Estimates for ideal, clean interfaces

| compound | theory | remark | work of separation [J m-2] |
|---|---|---|---|
| I4/mmm TaNi2(001) on Pm-3m SrMg(110) | surrogate r²SCAN+rVV10 | - | 2.75 |
| NiSb (0001) (P6_3/mmc)/GaP (111)B (F-43m) junction | surrogate r²SCAN+rVV10 | this method failed a lab check: work of separation | 3.11 |
| Ta(110) on TiB(210) (FeB structure) | surrogate r²SCAN+rVV10 | this method has passed no lab check, and failed one on pairs that react | 4.68 |
| SrSn2As2 (0001) (R-3m)/Si (111) (Fd-3m) junction | surrogate r²SCAN+rVV10 | this method failed a lab check: work of separation | 1.29 |
| P4/mmm TiAlN2(001) [rock salt (100)] on Fm-3m SrSe(100) | surrogate r²SCAN+rVV10 | this method failed a lab check: work of separation | 0.67 |
| TaB (010) (Cmcm)/Ba3Nb2O8 (01-12) (R-3m) junction | surrogate r²SCAN+rVV10 | this method failed a lab check: work of separation | 1.78 |
| R-3m HgIn(10-14) on Pnma NiSi(111) | surrogate r²SCAN+rVV10 | - | 2.15 |
| Mg (10-11) (P6_3/mmc)/LaPb3 (100) (Pm-3m) junction | surrogate r²SCAN+rVV10 | - | 1.23 |
| Bi2Se3 (0001) (R-3m)/Ba2OTe (001) (P4/nmm) junction | surrogate r²SCAN+rVV10 | - | 0.36 |
| V2C (110) (Pbcn)/K2S3 (010) (Cmc2_1) junction | surrogate r²SCAN+rVV10 | this method failed a lab check: work of separation | 3.54 |
| TbMg (110) (Pm-3m)/Nb3Au (110) (Pm-3n) junction | surrogate r²SCAN+rVV10 | - | 3.07 |
| CuBSe2 (101) (I-42d)/LaAlO3 (110) (Pm-3m) junction | surrogate r²SCAN+rVV10 | - | 1 |
| Ba2ZnBi2 (110) (Ibam)/SrF2 (111) (Fm-3m) junction | surrogate r²SCAN+rVV10 | - | 0.25 |
| Rh2P (110) (Fm-3m)/YScO3 (100) (Pnma) junction | surrogate r²SCAN+rVV10 | this method failed a lab check: work of separation | 1.37 |
| AlAs (110) (F-43m)/LiBr (110) (Fm-3m) junction | surrogate r²SCAN+rVV10 | - | 0.77 |
| P63/mcm Ti5Si3(0001) on R-3m Sb(0001) | surrogate r²SCAN+rVV10 | - | 2.19 |
| GaGeTe (0001) (R-3m)/Pr2O2Te (101) (I4/mmm) junction | surrogate r²SCAN+rVV10 | - | 0.32 |
| Pt (110) (Fm-3m)/Ba3As2O8 (0001) (R-3m) junction | surrogate r²SCAN+rVV10 | this method failed a lab check: work of separation | 0.75 |
| Al2O3 (100) (β-gallia type) with a Pd (001) overlayer | surrogate r²SCAN+rVV10 | this method failed a lab check: a work of adhesion's change between two substrates | 0.82 |
| Hf3Te2 (001) (I4/mmm)/Co2B (110) (I4/mcm) junction | surrogate r²SCAN+rVV10 | - | 1.56 |
| Cmcm Nb2B3(010) on R-3c Cr2O3(01-12) | surrogate r²SCAN+rVV10 | this method failed a lab check: work of separation | 2.86 |
| Ca(001) on LaAlO3(10−14) (rhombohedral perovskite structure) | surrogate r²SCAN+rVV10 | this method failed a lab check: a work of adhesion's change between two substrates | 1.19 |
| Co (111) (Fm-3m)/SrZn2As2 (0001) (P-3m1) junction | surrogate r²SCAN+rVV10 | this method failed a lab check: work of separation | 2.03 |
| HoTl (100) (Pm-3m)/V3Si (110) (Pm-3n) junction | surrogate r²SCAN+rVV10 | - | 3.59 |